Estimates from a network trained on simulations:

Within ML-r2SCAN+rVV10 with HSE06 band edges, ML h-BN in contact with TiN(100) (remark: this method failed a lab check) is found to have a Schottky barrier to the conduction band of 1.30 eV.
monolayer MoSi2N4 on Ni(111) was studied in ML-r2SCAN+rVV10 with HSE06 band edges (remark: this method failed a lab check), where its Schottky barrier to the conduction band equals 0.23 eV.
monolayer PtS2 on ZrGeO was studied in ML-r2SCAN+rVV10 with HSE06 band edges (remark: this method failed a lab check), where its Schottky barrier to the conduction band equals 0.76 eV.
monolayer ZrSe2 on Cu(110) was studied in ML-r2SCAN+rVV10 with HSE06 band edges (remark: this method failed a lab check), where its Schottky barrier to the conduction band equals 0.24 eV.